Properties predicted by machine learning for materials that may not exist (not simulated directly):

YPS (Y<sub>2</sub>Si<sub>2</sub>O<sub>7</sub>) in P2<sub>1</sub>/c, As<sub>Si</sub> center, in the growth limit that most favours this defect by ML-r2SCAN with HSE06 band edges (remark: further charges may be stable) -> formation energy with Fermi level in mid gap 1.13 eV
La2SrTiO6 in P21/c, In on Sr's site, in the growth that favours it most by ML-r2SCAN with HSE06 band edges (remark: further charges may be stable) -> formation energy with Fermi level in mid gap -0.79 eV
Ag<sub>2</sub>GeS<sub>3</sub> in Cmc2<sub>1</sub>, Al<sub>Ge</sub> center by an ML model of the study of a defect (r2SCAN, against HSE06's band edges) (remark: further charges may be stable) -> defect's formation energy in mid-gap, under the growth that favours it 0.35 eV
zinc metaphosphate (ZnP<sub>2</sub>O<sub>6</sub>) in C2/c, Be<sub>O</sub> center, in the growth limit that most favours this defect by ML-r2SCAN with HSE06 band edges (remark: further charges may be stable) -> formation energy with Fermi level in mid gap 3.54 eV